Estimated by a model fitted to DFT

compound, case, theory, charge-neutral pair binding energy [eV]
monoclinic HfO2, first-neighbour pair formed by Cu at an interstitial site and a single Nb atom replacing Hf, ML-estimated HSE06, 1.23